- scandium hafnium nitride (ScHf3N5) (Cm, no. 8): ML-DFT (r2SCAN) predicted hydrostatic deformation potential of the gap (dE_g/dlnV) 2.18 eV
- Hf3Pd2Si4 (C2/m): ML-DFT (r2SCAN) interband ε2 at 1.5 eV 24.7
- K3PaSn2S6 (C2/m): ML-r2SCAN + SOC valence-band spin splitting Δv 0.00 meV
- hafnium copper carbide (Hf3CuC) (Cmcm, no. 63): ML-DFT (r2SCAN) √⟨v_F²⟩ 3.38 ×10⁵ m/s
- BaBe(VO4)F (Cc, no. 9), at 300 K: ML-DFT (r2SCAN) ω at 90% κph accumulation 434 cm-1
- strontium lanthanum scandium telluride (SrLaScTe4) (P2/m, no. 10): ML-r2SCAN+rVV10 and r2SCAN Fröhlich α (holes) 1.10
- CsGdBeS3 (Cmcm): ML-r2SCAN+rVV10 VB1–VB2 splitting in the spin channel of the VBM 0.006 eV
- BaSiC (P2, no. 3), at 300 K: ML-DFT (r2SCAN) ω at 50% κph accumulation 41.1 cm-1
- Ti2GaAu (P4/mmm): ML-DFT (r2SCAN) transverse acoustic velocity 2.65 km s⁻¹
- lanthanum lithium sulfide (La5LiS8) (I-4, no. 82): ML-r2SCAN + SOC conduction-band spin splitting 0.0 meV
- PuCo2B2 (Fddd): ML-DFT (r2SCAN) mean ε2 over 800–2500 nm (interband only, no Drude term) 33.8
- intermetallic Cd2Be17 (R-3m, no. 166): ML-DFT (r2SCAN) absorption cross section per unit volume of a small sphere in water from 700 to 1350 nm 4.60 μm²/μm³